Estimates for ideal, clean interfaces

- MgB<sub>2</sub>(10−11)/TiN(001) interface: ML-predicted r2SCAN+rVV10 (remark: this method has passed no lab check, and failed one on pairs that react) ideal work of separation (W<sub>sep</sub>) 2 J m-2
- film of tetragonal TaAs(001) on cubic LaRh<sub>2</sub>(100): ML-predicted r2SCAN+rVV10 separation work 4 J m-2
- Fm-3m RbCl(100) on Fd-3m C(100): ML-predicted r2SCAN+rVV10 separation work 0.3 J m-2
- film of cubic VIr<sub>3</sub>(110) on rhombohedral LiNbO<sub>3</sub>(11-20): ML-predicted r2SCAN+rVV10 (remark: this method failed a lab check: work of separation) separation work 2.3 J m-2